Neither calculated nor measured, every value below is a machine-learned model's estimate of what the named method would find. Some random noise has been added.

For Pd(111) on In2O3(11-20) (corundum structure) with Ti at 13.1 atoms per nm² trapped beneath the film (remark: this method failed a lab check: a work of adhesion's change between two substrates), the work of separation expected from estimated r2SCAN+rVV10 is 4.01 J m⁻².
The value we adopt for the estimated r2SCAN relaxed interfacial work of separation of Au(111) deposited over 9.5e14 O atoms per square centimetre on Sc2O3(110) (bixbyite structure) (remark: not checked against measurements) is 1.1 J m⁻².
The estimated r2SCAN+rVV10 relaxed work of separation (cost per unit area of detaching the film, with the impurity on the more favourable face) for Cd(0001) bonded to NiGe(111) (MnP structure) with 7.4 O atoms per square nanometre in between (remark: this method has passed no lab check, and failed one on pairs that react) is 1.2 J m⁻².
Within the estimated r2SCAN+rVV10 approximation, the interfacial work of separation (both surfaces relaxed, impurity retained by the one that binds it more strongly) for Sn(100) on OsB2(210) (ruthenium diboride structure) with 2.5 atoms/nm² of Mg between them (remark: this method has passed no lab check, and failed one on pairs that react) takes the value about 1.6 J m⁻².
This section concerns an interface holding Ti at a dose of 8.2e14 cm^-2 between W(110) and HfC(001) (rock salt structure) (remark: not checked against measurements), whose relaxed separation work (lower of the values for leaving the impurity on the film or on the substrate) in estimated r2SCAN is 2.9 J m⁻².
For the work of separation (relaxed, with the impurity staying on whichever surface gives the lower energy) of Tl(0001) on Li2SiO3(100) (lithium metasilicate structure) with Mg at a coverage of 1/4 ML trapped beneath the film (remark: this method failed a lab check: a work of adhesion's change between two substrates), estimated r2SCAN+rVV10 yields about 0.5 J m⁻².
[estimated r2SCAN+rVV10] The relaxed interfacial work of separation for Bi(0001) deposited over 5.4 atoms of S per square nanometre on BaO-terminated BaTiO3(001) (cubic perovskite structure) (remark: this method failed a lab check: a work of adhesion's change between two substrates) is 0.5 J m⁻².
Going by estimated r2SCAN+rVV10, the relaxed adhesion energy (work per area to split the interface, minimized over which surface keeps the impurity) for Pt(001) on Y2Si2O7(110) (thortveitite structure) with 7.6 C atoms per square nanometre between them (remark: this method failed a lab check: a work of adhesion's change between two substrates) should be 0.71 J m⁻².
We consider Re(0001)/YVO4(100) (zircon structure) with C at a dose of 1.3e15 cm^-2 between film and substrate (remark: not checked against measurements), for which the estimated r2SCAN relaxed film-substrate work of separation is 0.04 J m⁻².
The estimated r2SCAN result for the relaxed film-substrate work of separation of Mo5Si3(101) (W5Si3 structure) coated with TiN(001), with Zr impurities at 2.9e14 cm⁻² at the boundary (remark: not checked against measurements) is 1.54 J m⁻².
System: the NiAl(110)/TaB(111) (CrB structure) interface with a sheet density of 1.1e15 Cl atoms per cm² (remark: this method has passed no lab check, and failed one on pairs that react); functional: estimated r2SCAN+rVV10; work of separation after relaxation: about 1.2 J m⁻².
